monoclinic Ta15Be2Cu20Au8 [Cm, No. 8] by ML-DFT (r2SCAN) (remark: without LO-TO splitting) -> top zone-centre optical mode 352 cm^-1
monoclinic AuGaSiO5 [Cm, No. 8] by ML-r²SCAN+rVV10 (remark: without LO-TO splitting) -> top zone-centre optical mode 1010 cm^-1
trigonal Th2Co9Rh [P3m1, No. 156] by ML-DFT (r2SCAN) -> estimated bandgap energy 0.0 eV
rhombohedral FrK2InCl6 [R-3, No. 148] by ML-r²SCAN+rVV10 -> estimated bandgap energy 4.5 eV
film of MnF2 (100) on RbLaSe2 (10-14) by ML-r²SCAN+rVV10 (remark: this method failed a lab check) -> work of separation W_sep 0.7 J/m2
CuInSe2 (110)/La2Si2O7 (011) heterostructure by ML-r²SCAN+rVV10 with HSE06 band edges -> hole barrier from CuInSe2 into La2Si2O7 2.2 eV
CoF3 [Im-3], O on F's site, in the growth that favours it most by ML-r²SCAN with HSE06 band edges (remark: further charges may be stable) -> formation energy for EF in the middle of the band gap 1.9 eV
hexagonal Ca6Al3AgPd4 [P-6m2, No. 187] by ML-r²SCAN+rVV10 -> E_form -0.6 eV per atom